Machine-learning estimates, not calculations

{"formula": "tetragonal zirconia", "case": "interstitial He (He_i) diffusion, neutral", "xc": "ML-HSE", "migration barrier [eV]": 1.2}